Surrogate-model predictions (not simulated directly):

We ran ML-HSE06 on a neutral vacant S site (Va_S) in TaTlS₄ in P2/c (in the sulfur-rich limit) and found that its ΔEf is 0.8 eV.

When melt-quenched amorphous B₀.₆P₀.₁₉Al₀.₁₂Ca₀.₀₉O₁.₆₄₅ is calculated with ML-r2SCAN with HSE06's shift (remark: a learned potential made the glass; this method failed a lab check), the predicted Tauc optical gap is 7.5 eV.

We ran ML-r2SCAN+rVV10 on Ag(111) on a TaB(101) substrate (remark: this method failed a lab check) and found that its interfacial cleavage energy is 2.5 J m-2.

We ran ML-HSE06 on a learned potential's paths on Se migration by the vacancy mechanism in HgSe in F-43m (charge: -2, path: the easiest) and found that its Em is 0.7 eV.

We ran ML-r2SCAN+D3 on amorphous Ge26Si5S69 (remark: a learned potential made the glass) and found that its ΔEf is -0.3 eV atom⁻¹.

When amorphous Mo55Si29Zr16 oxide is calculated with ML-r2SCAN+rVV10 (remark: a learned potential made the glass), the E is 50 GPa.

When ZnBaF₄ in Cmc2₁ is calculated with ML-r²SCAN, the electronic dielectric constant is 2.4.

When a hexagonal TaB₂(101̄2)/InSe(0001) [P6₃/mmc] Schottky contact is calculated with ML-r2SCAN+rVV10 with HSE06 band edges (remark: this method failed a lab check), the n-type Schottky barrier height is 0.4 eV.

We ran ML-r²SCAN on melt-quenched amorphous Si₀.₈₇La₀.₁₃OxNy (N/(N+O) = 0.28) (remark: a learned potential made the glass) and found that its ΔEf is -2.4 eV atom⁻¹.

We ran ML-r2SCAN+rVV10 on melt-quenched amorphous Si₀.₅₁Y₀.₃₅La₀.₁₄O₁.₇₅₅ (remark: a learned potential made the glass) and found that its E is 87 GPa.

We ran ML-r²SCAN on melt-quenched amorphous Ti₀.₇₆Sn₀.₂₄O₂ (remark: a learned potential made the glass) and found that its static relative permittivity is 25.

We ran ML-r²SCAN on Zn₄AuTi₅ in Pmmm and found that its formation energy is -0.3 eV atom⁻¹.

When the Al₂Rh₃Ti (202̄1) surface in P3̄m1 is calculated with ML-r²SCAN, the energy of hydrogen adsorption with the regularized-restored SCAN (r²SCAN) functional is -0.7 eV.

We ran ML-r2SCAN, quasi-harmonic to first order on BiIr₂Te in P6̄m2 and found that its mean linear thermal expansion coefficient at 300 K from r2SCAN is 11 ×10⁻⁶ K⁻¹.

We ran ML-r2SCAN+rVV10 on C₁₈H₆F₁₀ in P1̄ and found that its electron effective mass m* is 4 m_0.

We ran ML-r2SCAN+rVV10 on Sn₈In₃Mn₂Se₂₀ in P3m1 and found that its formation energy is -0.5 eV atom⁻¹.